Neural-network predictions for real and hypothetical materials

[an ML model of the study of adsorption in HSE06+D4 (starting from r²SCAN+rVV10's structures)] AgBiGeTe3 [Imm2], (110) surface: S adsorption energy (HSE06+D4) = 0.25 eV
[ML-r²SCAN with HSE06 band edges] HfAl3/β-Ga2O3(100) (remark: this method failed a lab check): Schottky barrier height for electrons = 0.00 eV
[ML-r²SCAN+rVV10] CsRbKAuPb3Sn [P21/m], (001) surface: surface energy γ = 0.28 J/m2
[ML-r²SCAN] Ru [Fm-3m], dilute Zr solute: enthalpy of dissolution of the solute from its elemental form = -0.72 eV
[ML-r²SCAN, quasi-harmonic to first order] monoclinic Ca2Ni3O8 [C2/m, #12]: average linear CTE at room temperature (r2SCAN) = 6.1 10⁻⁶/K
[ML-r²SCAN with HSE06 band edges] NiZn/β-Ga2O3(-201) (remark: this method failed a lab check): Schottky barrier height for electrons = 0.42 eV
[ML-r²SCAN] Ca2NiAsN [Ima2]: enthalpy of formation = -0.92 eV per atom
[ML-r²SCAN+rVV10] hexagonal praseodymium oxysulphide (Pr2O2S) [P63/mmc, #194]: modulus of rigidity (G) = 56 GPa
[ML-r²SCAN with HSE06 band edges] Zr2Ga/Si(100), with Sb segregation (remark: this method failed a lab check): Schottky barrier height for electrons = 0.25 eV
[ML-r²SCAN+rVV10] amorphous Sn0.77Ta0.2Ge0.03O2.1 (remark: a learned potential made the glass): elastic modulus (E) = 119 GPa
[ML-HSE] BaNd2PdO5 [P4/mbm], (101) surface, from the bulk band edges (remark: 4f levels left out): ionization potential (IP) = 4.99 eV
[ML-r²SCAN+rVV10 with HSE06 band edges] P-3m1 Mg3Nb6O11(01-12) on P63mc GaN(11-20): ΔE_v (Mg3Nb6O11 relative to GaN) = 1.91 eV